| compound | space group | method | remark | result |
|---|---|---|---|---|
| Sn-terminated 211 MAX-type zirconium tin carbide (0001)–aluminum (111) interface | - | ML-r²SCAN+rVV10 | this method failed a lab check | work of separation 1.85 J/m² |
| CuZn(110) on TiO2(001) (brookite structure) | - | ML-r²SCAN+rVV10 | this method failed a lab check | work of separation 0.85 J/m² |
| HfTa7Be12Mo8 | R3m, No. 160 | ML-HSE06 | - | estimated band gap 0.00 eV |
| Y9HgTaW5O32 | P2, No. 3 | ML-r2SCAN | - | bulk modulus 144 GPa |
| crystalline PdRe on amorphous HfSiO4 | - | ML-r2SCAN | a learned potential made the glass | unrelaxed work of separation 1.13 J/m² |
| CoCrSbO6 | P4_2nm, No. 102 | ML-r²SCAN+U | - | hole mass 4.3 m_e |
| Hf(0001) on BaF2(110) (fluorite structure) | - | ML-r²SCAN+rVV10 with HSE06 band edges | - | electron barrier 2.17 eV |
| Sr4Li5TaZn2P8 | C2/c, No. 15 | ML-r2SCAN | - | hole mass 0.78 m_e |
| GeIr4Te7(01-15) slab | R3, No. 146 | ML-r2SCAN | - | surface energy 0.76 J/m2 |
| amorphous SiO2/HfO2 with a mixed-oxide dipole layer (75% Ac, 25% Sr) | - | ML-r2SCAN | a learned potential made the glass; this method failed a lab check; the HfO2 is largely crystalline | threshold shift -0.756 V |
| amorphous Nb0.9Zr0.1O2.45 on monolayer MoSe2 | - | ML-r²SCAN with hybrid band edges | a learned potential made the glass; this method failed a lab check | electron barrier -0.05 eV |
| Ba2TiNiF13 | C2 | ML-r²SCAN+U | without LO-TO splitting | highest zone-center phonon 728 cm-1 |